Estimates, from a fitted model

Each compound, then its ML-estimated band-gap energy [electron volts]
NaEuSnS4 1.65
R-3m NaInS1.8Se0.2 2.81
Rb2Sc2Cu2Se5 1.31
K3PW3O13 3.37
Ba2AlScO5 5.03
Sr0.7Cd0.3SnS3 2.24
P4/nmm KCsO 2.37
AgZnN 0.95
Cmce Br2Cl2Cs2Cu 1.89
H5IC5FeClO 2.92
Cs2PdI4 1.50
LiMgAsSe4 1.68
CoH9C3Al6 2.83
Ima2 Ba2In1.9Al0.1O5 3.03
Rb0.9Cs0.1F 9.92
P-1 BiO6PZn2 3.32
TmCoB5O10 4.02
TlSn2Br5 3.04
C2/m Eu1.28Ga0.72O3 3.42
Dy4Si2.9Ge0.1S12 2.89
AlCd4B3O10 3.73
Hg3Br2O2 2.22
Ba1.5Ca1.5MnTa2O9 2.98
GaCu0.8Li0.2Se2 1.73